PtTe<sub>2</sub>/monolayer HfSe<sub>2</sub> contact
functional: ML-r2SCAN+rVV10
rigid work of separation: 0.26 J/m^2

W(100)/monolayer SnO contact
functional: ML-r2SCAN+rVV10
rigid work of separation: 2.70 J/m^2

ZrTe<sub>2</sub>/monolayer GaSe contact
functional: ML-r2SCAN+rVV10
rigid work of separation: 0.24 J/m^2

NbS<sub>2</sub>/monolayer MoSe<sub>2</sub> contact
functional: ML-r2SCAN+rVV10
rigid work of separation: 0.36 J/m^2

NbN(100)/monolayer HfS<sub>2</sub> contact
functional: ML-r2SCAN+rVV10
rigid work of separation: 1.54 J/m^2

Mo(100)/monolayer PtTe<sub>2</sub> contact
functional: ML-r2SCAN+rVV10
rigid work of separation: 2.93 J/m^2

monolayer antimonene on HfSiS
functional: ML-r2SCAN+rVV10
rigid work of separation: 0.28 J/m^2

Y(0001)/monolayer GeSe contact
functional: ML-r2SCAN+rVV10
rigid work of separation: 4.29 J/m^2